* Ca3V4Zn7 intermetallic (C2/m): ML-r2SCAN plasmonic figure of merit −ε′/ε″ at 633 nm 0.14
* YPt2Al3 intermetallic (Cmcm): ML-r2SCAN plasmonic figure of merit −ε′/ε″ at 633 nm 0.10
* TaPtAuZn intermetallic (P3m1): ML-r2SCAN plasmonic figure of merit −ε′/ε″ at 633 nm 0.04
* VMn2Rh (P4/mmm): ML-r2SCAN plasmonic figure of merit −ε′/ε″ at 633 nm 0.01
* FPdZn2Si (Imm2): ML-r2SCAN plasmonic figure of merit −ε′/ε″ at 633 nm 0.22
* Y7Ni3Ag7Rh3 intermetallic (P321): ML-r2SCAN plasmonic figure of merit −ε′/ε″ at 633 nm 0.31
* chromium gallium sulfide (Cr6GaS4) (Pmma): ML-r2SCAN plasmonic figure of merit −ε′/ε″ at 633 nm 0.00
* Mg6AuGa2 (P-62m): ML-r2SCAN plasmonic figure of merit −ε′/ε″ at 633 nm 0.90
* Ba7Ag4Au intermetallic (Cm): ML-r2SCAN plasmonic figure of merit −ε′/ε″ at 633 nm 0.90
* Zr6AuAl (R3m): ML-r2SCAN plasmonic figure of merit −ε′/ε″ at 633 nm 0.29
* manganese palladium arsenide (MnPd3As2) (P-1): ML-r2SCAN plasmonic figure of merit −ε′/ε″ at 633 nm 0.12
* Sr3MgCo2 intermetallic (I-42m): ML-r2SCAN plasmonic figure of merit −ε′/ε″ at 633 nm 0.26
* silver nickel telluride (AgNiTe) (Pnma): ML-r2SCAN plasmonic figure of merit −ε′/ε″ at 633 nm 0.01
* La2MgIn intermetallic (P4/mmm): ML-r2SCAN plasmonic figure of merit −ε′/ε″ at 633 nm 0.17
* Sc2PtAl3 (P63/mmc): ML-r2SCAN plasmonic figure of merit −ε′/ε″ at 633 nm 0.06
* Pt5Cu2Sn intermetallic (Pbam): ML-r2SCAN plasmonic figure of merit −ε′/ε″ at 633 nm 0.48
* Sc2Al4Zn4Ni3 intermetallic (P-3): ML-r2SCAN plasmonic figure of merit −ε′/ε″ at 633 nm 0.17
* Mg4Si2Sn5 (P2/m): ML-r2SCAN plasmonic figure of merit −ε′/ε″ at 633 nm 0.93
* AgAu5As6 (C2/m): ML-r2SCAN plasmonic figure of merit −ε′/ε″ at 633 nm 0.69
* Pd6NiBi (P4/mmm): ML-r2SCAN plasmonic figure of merit −ε′/ε″ at 633 nm 0.35
* ErCuGa intermetallic (Pnma): ML-r2SCAN plasmonic figure of merit −ε′/ε″ at 633 nm 0.37
* CaIn5 intermetallic (P6/mmm): ML-r2SCAN plasmonic figure of merit −ε′/ε″ at 633 nm 1.44
* ZnAu2Ga9 intermetallic (P4/mmm): ML-r2SCAN plasmonic figure of merit −ε′/ε″ at 633 nm 1.34
* CaTiMn6InPt2 (Pm): ML-r2SCAN plasmonic figure of merit −ε′/ε″ at 633 nm 0.04